F-43m ZnS(110) on Fm-3m Rb2Se(110), fit 3; ML-r2SCAN+rVV10 (remark: this method failed a lab check); work per unit area to separate the interface into two free surfaces: 0.54 J/m^2
Pnma LaGaO3(110) on Pmc2_1 AlGaN2(110) [wurtzite (10-10)]; ML-r2SCAN+rVV10 (remark: this method failed a lab check); work per unit area to separate the interface into two free surfaces: 2.25 J/m^2
P4_2/mnm MgF2(100) on Pm-3m SrTiO3(100); ML-r2SCAN+rVV10 (remark: this method failed a lab check); work per unit area to separate the interface into two free surfaces: 0.89 J/m^2
I41/amd ZrSiO4(110) on Fm-3m BaS(100), fit 2; ML-r2SCAN+rVV10 (remark: this method failed a lab check); work per unit area to separate the interface into two free surfaces: 0.44 J/m^2
P6/mmm YSi2(11-20) on Pbcn FeAl3Si2(001); ML-r2SCAN+rVV10 (remark: this method failed a lab check); work per unit area to separate the interface into two free surfaces: 2.07 J/m^2
P-4m2 AlInAs2(100) [zincblende (110)] on R-3m SmSI(0001); ML-r2SCAN+rVV10 (remark: this method failed a lab check); work per unit area to separate the interface into two free surfaces: 0.18 J/m^2
F-43m GaAs(110) on P-3m1 MgAl2C2(0001); ML-r2SCAN+rVV10 (remark: this method failed a lab check); work per unit area to separate the interface into two free surfaces: 0.64 J/m^2
P6/mmm TaB2(10-11) on F-43m CdS(110); ML-r2SCAN+rVV10 (remark: this method failed a lab check); work per unit area to separate the interface into two free surfaces: 0.95 J/m^2
P4/mmm TiAlN2(001) [rock salt (100)] on P-3m1 BaMg2As2(10-11), coincidence cell 2; ML-r2SCAN+rVV10 (remark: this method failed a lab check); work per unit area to separate the interface into two free surfaces: 0.82 J/m^2
Pnma PtSi(100) on Pbcm TlF(001); ML-r2SCAN+rVV10 (remark: this method failed a lab check); work per unit area to separate the interface into two free surfaces: 1.11 J/m^2
P4/nmm PrOI(001) on Pm-3m Ca3SnO(100); ML-r2SCAN+rVV10 (remark: this method failed a lab check); work per unit area to separate the interface into two free surfaces: 0.32 J/m^2
F-43m YNiBi(110) on Pn-3m SiC2N4(110); ML-r2SCAN+rVV10 (remark: this method failed a lab check); work per unit area to separate the interface into two free surfaces: 0.87 J/m^2
Fm-3m KI(100) on R-3m SrCN2(11-20); ML-r2SCAN+rVV10 (remark: this method failed a lab check); work per unit area to separate the interface into two free surfaces: 0.40 J/m^2
Fm-3m YSe(100) on F-43m BeSe(100); ML-r2SCAN+rVV10 (remark: this method failed a lab check); work per unit area to separate the interface into two free surfaces: 0.94 J/m^2
Pm-3m LaMg(100) on Ia-3 Y2O3(110); ML-r2SCAN+rVV10 (remark: this method failed a lab check); work per unit area to separate the interface into two free surfaces: 1.45 J/m^2
Pm-3m ScF3(110) on C2/m Al2O3(100); ML-r2SCAN+rVV10 (remark: this method failed a lab check); work per unit area to separate the interface into two free surfaces: 0.65 J/m^2